{"compound": "P6/mmm LaGa2(0001) on Ibam Ba2ZnAs2(010)", "method": "ML-r²SCAN+rVV10 with HSE06 band edges", "remark": "this method failed a lab check", "n-type Schottky barrier height [eV]": 0.31}
{"compound": "CdY2Se4(100) surface", "space_group": "I-4, no. 82", "system": "from the bulk band edges", "method": "ML-HSE06", "ionization potential [eV]": 6.48}
{"compound": "Mo10V", "space_group": "C2/m", "method": "ML-r2SCAN", "shear modulus G [GPa]": 120}
{"compound": "In0.3125Al0.3125Ga0.375As0.25P0.75/In0.0625Ga0.9375P on Zn0.4375Mg0.5625S(001)", "method": "ML-HSE06+SOC", "remark": "this method failed a lab check", "ΔEc (second layer relative to the first layer) [eV]": 0.03}
{"compound": "Sr2YTi5N9", "space_group": "Cmcm", "method": "ML-r2SCAN", "orientation-averaged linear expansion coefficient α(300 K) [ppm/°C]": 8.8}
{"compound": "Y3InSe6", "space_group": "Cmc21", "method": "ML-HSEsol", "remark": "without LO-TO splitting", "maximum zone-center phonon frequency (no LO-TO splitting) [cm^-1]": 251}
{"compound": "Ca3Hf6Mn3Nb4N14", "space_group": "P2, no. 3", "method": "ML-r2SCAN", "resistivity ρ at 300 K [micro-ohm cm]": 76}
{"compound": "Li2Al2GeSe6", "space_group": "Cc, no. 9", "method": "ML-G0W0 with spin-orbit coupling", "predicted band gap Eg [eV]": 3.43}
{"compound": "V6NiGa5", "space_group": "Immm", "method": "ML-r2SCAN", "B0 [GPa]": 132}
{"compound": "Mg4Ag2SrGa", "space_group": "R-3m", "method": "ML-r2SCAN", "ΔEf [eV/atom]": -0.17}
{"compound": "Hf", "space_group": "P63/mmc", "system": "dilute Si solute", "method": "ML-r2SCAN", "enthalpy of solution from the pure element [eV]": -0.59}
{"compound": "Si0.38Na0.33K0.29O1.07 glass", "method": "ML-r²SCAN+rVV10", "remark": "a learned potential made the glass", "energy of formation [eV/atom]": -2.58}